Within ML-r2SCAN, the (10-12) facet of O2Si9Y (No. 164) is found to have an ionization energy of 4.57 eV.

The (011) facet of Na2O8PtRh2Ti (No. 2) was studied in ML-r2SCAN, where its ionization energy equals 4.10 eV.

The (010) facet of CdCu2GeSe4 (No. 31) was studied in ML-r2SCAN, where its ionization energy equals 5.02 eV.

Within ML-r2SCAN, the (010) facet of AlGa2LuO6 (No. 61) is found to have an ionization energy of 7.06 eV.

Within ML-r2SCAN, the (001) facet of As6CsNaSi5Sn (No. 11) is found to have an ionization energy of 2.99 eV.

Within ML-r2SCAN+rVV10, the (101) facet of Ge2H2S3 (No. 114) is found to have an ionization energy of 6.46 eV.

The (8-3-52) facet of As2O6PaRb (No. 148) was studied in ML-r2SCAN, where its ionization energy equals 5.63 eV.

The (031) facet of GaH5Sr (No. 62) was studied in ML-r2SCAN, where its ionization energy equals 6.01 eV.

Within ML-r2SCAN+rVV10, the (100) facet of GeNaTe2 (No. 13) is found to have an ionization energy of 3.99 eV.

The (0001) facet of PS3Sb (No. 148) was studied in ML-r2SCAN+rVV10, where its ionization energy equals 5.99 eV.

The (010) facet of Ca2Cd2K2O7Ti (No. 6) was studied in ML-r2SCAN, where its ionization energy equals 4.38 eV.

Within ML-r2SCAN, the (11-1) surface of LiMg3TiAlS7 (P21/c) is found to have an ionization energy of 6.09 eV.